ML-DD-RSH-CAM gives zirconium on the yttrium site in orthorhombic Y3ScO6 in Cmc21, no. 36 (remark: further charges may be stable) a (+/0) defect level above the top of the valence band of 5.77 eV.
ML-HSE gives zirconium on the carbon site in triclinic C20H16N14Ni in P-1, no. 2 (remark: further charges may be stable) a (+/0) defect level above the top of the valence band of 1.59 eV.
ML-HSE gives bromine on the oxygen site in tetragonal TiSn2O4 in P42/mbc, no. 135 (remark: further charges may be stable) a (+/0) defect level above the top of the valence band of 1.41 eV.
ML-r2SCAN+rVV10 with HSE06 band edges gives oxygen on the bromine site in orthorhombic CsNb4Br11 in Pmma, no. 51 (remark: further charges may be stable) a (+/0) defect level above the top of the valence band of 0.20 eV.
ML-HSE predicts that fluorine on the selenium site in trigonal MoSeS in P-3m1, no. 164 (remark: further charges may be stable) has a (+/0) defect level above the top of the valence band of 0.46 eV.
ML-HSE predicts that selenium on the chlorine site in orthorhombic WO2Cl2 in Pmc21, no. 26 (remark: further charges may be stable) has a (+/0) defect level above the top of the valence band of 2.14 eV.
ML-r2SCAN with HSE06 band edges predicts that sodium on the oxygen site in rhombohedral Ga2O3 in R-3c, no. 167 (remark: further charges may be stable) has a (+/0) defect level above the top of the valence band of 4.17 eV.
ML-HSE predicts that indium on the tin site in orthorhombic Sn3O4 in Pbam, no. 55 (remark: further charges may be stable) has a (+/0) defect level above the top of the valence band of 0.43 eV.
ML-HSE predicts that Ge on S's site in Y2Sc4Ge3S12 in Cc (remark: further charges may be stable) has a (+/0) defect level above the top of the valence band of 0.89 eV.
ML-r2SCAN with HSE06 band edges gives niobium on the hafnium site in cubic Ca6HfO8 in Fm-3m, no. 225 (remark: further charges may be stable) a (+/0) defect level above the top of the valence band of 4.40 eV.
ML-r2SCAN with HSE06 band edges gives lead on the bismuth site in cubic Bi12SiO20 in I23, no. 197 (remark: further charges may be stable) a (+/0) defect level above the top of the valence band of 0.85 eV.
ML-HSE predicts that a missing sulfur atom in triclinic ZnIn2Te2S2 in P1, no. 1 (remark: further charges may be stable) has a (+/0) defect level above the top of the valence band of 0.42 eV.
ML-r2SCAN with HSE06 band edges predicts that As on Si's site in SrSi7P10 in P1 (remark: further charges may be stable) has a (+/0) defect level above the top of the valence band of 1.14 eV.
ML-HSE gives a missing fluorine atom in rhombohedral B9C3F15 in R-3, no. 148 (remark: further charges may be stable) a (+/0) defect level above the top of the valence band of 3.27 eV.
ML-HSE gives gold on the sulfur site in trigonal CaCu2S2 in P-3m1, no. 164 (remark: further charges may be stable) a (+/0) defect level above the top of the valence band of 0.61 eV.
ML-HSE gives an oxygen interstitial in paraelectric SrBi2Ta2O9 in I4/mmm, no. 139 (remark: further charges may be stable) a (+/0) defect level above the top of the valence band of 0.80 eV.
ML-HSE predicts that magnesium on the aluminum site in tetragonal AlPS4 in P-42c, no. 112 (remark: further charges may be stable) has a (+/0) defect level above the top of the valence band of 0.43 eV.
ML-r2SCAN with HSE06 band edges gives a missing nitrogen atom in monoclinic C6H12F6N2OSi in P21, no. 4 (remark: further charges may be stable) a (+/0) defect level above the top of the valence band of 1.87 eV.
ML-HSE predicts that Ba on Rb's site in RbDyS2 in R-3m (remark: further charges may be stable; 4f levels left out) has a (+/0) defect level above the top of the valence band of 3.16 eV.
ML-HSE gives a missing hydrogen atom in tetragonal Be(H2PO2)2 in P41212, no. 92 (remark: further charges may be stable) a (+/0) defect level above the top of the valence band of 2.49 eV.
ML-r2SCAN with HSE06 band edges gives Cl on O's site in Zn4V2O9 in P21 (remark: further charges may be stable) a (+/0) defect level above the top of the valence band of 2.75 eV.
ML-r2SCAN with HSE06 band edges gives chlorine on the oxygen site in rhombohedral AgTaO3 in R-3c, no. 167 (remark: further charges may be stable) a (+/0) defect level above the top of the valence band of 3.41 eV.
ML-HSE predicts that niobium on the titanium site in tetragonal Ca3La10Mg15Ti3N26 in I41/amd, no. 141 (remark: further charges may be stable) has a (+/0) defect level above the top of the valence band of 1.98 eV.
ML-HSE gives a missing yttrium atom in orthorhombic CaY2O4 in Cmcm, no. 63 (remark: further charges may be stable) a (+/0) defect level above the top of the valence band of 0.97 eV.
ML-DD-RSH-CAM predicts that a missing oxygen atom in monoclinic Ba16ZrSn7O32 in C2/m, no. 12 (remark: further charges may be stable) has a (+/0) defect level above the top of the valence band of 3.93 eV.
ML-HSE predicts that a chromium antisite on the yttrium site in monoclinic YCrSeS2 in C2/c, no. 15 (remark: further charges may be stable) has a (+/0) defect level above the top of the valence band of 0.01 eV.
ML-r2SCAN+rVV10 with HSE06 band edges gives chromium on the cadmium site in tetragonal Cd5TeS4 in I-4m2, no. 119 (remark: further charges may be stable) a (+/0) defect level above the top of the valence band of 0.38 eV.
ML-DD-RSH-CAM predicts that a palladium antisite on the magnesium site in orthorhombic Mg5Zr2Pd3F30 in Pca21, no. 29 (remark: further charges may be stable) has a (+/0) defect level above the top of the valence band of 4.13 eV.
ML-r2SCAN+rVV10 with HSE06 band edges predicts that nickel on the tantalum site in cubic Ag3TaS4 in P-43m, no. 215 (remark: further charges may be stable) has a (+/0) defect level above the top of the valence band of 0.27 eV.
ML-r2SCAN+rVV10 with HSE06 band edges gives a selenium antisite on the antimony site in rhombohedral HgAl4Sb4Se in R3m, no. 160 (remark: further charges may be stable) a (+/0) defect level above the top of the valence band of 1.22 eV.
ML-HSE predicts that chlorine on the oxygen site in orthorhombic Ba2In2O5 (remark: further charges may be stable) has a (+/0) defect level above the top of the valence band of 2.14 eV.
ML-r2SCAN with HSE06 band edges predicts that silicon on the vanadium site in tetragonal YVO4 in I41/amd, no. 141 (remark: further charges may be stable) has a (+/0) defect level above the top of the valence band of 0.57 eV.